Predictions of a model fitted to DFT (not first-principles results).

| Crystal | Space group | Theory | Transverse sound speed [km/s] |
|---|---|---|---|
| ZnGa2 | I4/mcm, tetragonal | ML-DFT-r2SCAN | 1.42 |
| Pd3Mg4 | Immm, orthorhombic | ML-DFT-r2SCAN | 2.41 |
| Ba2Zn15Ga2 | R-3m | ML-DFT-r2SCAN | 2.57 |
| ordered Ba1.5Sr1.5Sb0.75AsP0.25 | Pna2_1, orthorhombic | ML-r²SCAN+rVV10 | 2.14 |
| WGa3 | C2/m, monoclinic | ML-DFT-r2SCAN | 2.87 |
| RuNi6In | P4/mmm, tetragonal | ML-DFT-r2SCAN | 2.98 |
| Y5Cu4Si | P4/mmm | ML-DFT-r2SCAN | 2.53 |
| Sr2IrAu3Ga4 | P-4m2, tetragonal | ML-DFT-r2SCAN | 1.59 |
| Ba3Al2As4 | C2/c | ML-r²SCAN+rVV10 | 2.20 |
| ZrMn2Fe4Sn6 | Cmmm | ML-DFT-r2SCAN | 2.74 |
| HoCoGe | Pnma, orthorhombic | ML-DFT-r2SCAN | 2.64 |
| La3Te2 | R-3m, rhombohedral | ML-r²SCAN+rVV10 | 1.99 |
| Co2TaSbO6 | P2_1, monoclinic | ML-r²SCAN+U | 2.67 |
| Ti8CoPd3 | P4/mmm, tetragonal | ML-DFT-r2SCAN | 3.11 |
| LiPu12FeSi4 | P-62m, hexagonal | ML-DFT-r2SCAN | 1.67 |
| Ca3Ag3SbAs2 | P-62m, hexagonal | ML-DFT-r2SCAN | 2.55 |
| Hf3Ir8Cu | R3m, rhombohedral | ML-DFT-r2SCAN | 2.44 |
| Be3Nb2HgSe6 | P6_3/mmc, hexagonal | ML-r²SCAN+rVV10 | 2.15 |
| Sr2MgLaSe4 | P2/m, monoclinic | ML-DFT-r2SCAN | 2.49 |
| Zr4N | C2/c, monoclinic | ML-DFT-r2SCAN | 2.97 |
| LaPbAgAl | P4mm, tetragonal | ML-DFT-r2SCAN | 1.90 |
| Rb3Mn2 | P4_2/mnm, tetragonal | ML-DFT-r2SCAN | 1.33 |
| YTi2Zr3N6 | C2/m, monoclinic | ML-DFT-r2SCAN | 4.99 |
| Mn4V4ZnO15 | P3m1, trigonal | ML-r²SCAN+U | 3.17 |